BiMg4Tb (Cmmm, No. 65); ML-r²SCAN; spin-orbit-corrected cohesive energy E_coh 2.34 eV/atom
Al3AuCoPtZr3 (P-6, No. 174); ML-r²SCAN; spin-orbit-corrected cohesive energy E_coh 5.35 eV/atom
AgCa2Cu4Pt3 (P-4m2, No. 115); ML-r²SCAN; spin-orbit-corrected cohesive energy E_coh 4.19 eV/atom
F7Fr3O4Sb2Te (P-43m, No. 215); ML-r2SCAN+rVV10; spin-orbit-corrected cohesive energy E_coh 3.83 eV/atom